Surrogate-model predictions

## HfO2, interstitially diffusing As in charge state +1, polar orthorhombic
estimated r2SCAN results
migration barrier: 1.28 eV